1. glassy Y0.65Si0.35O1.239N0.291: ML-r2SCAN meta-GGA (remark: a learned potential made the glass) formation energy -3.11 eV/atom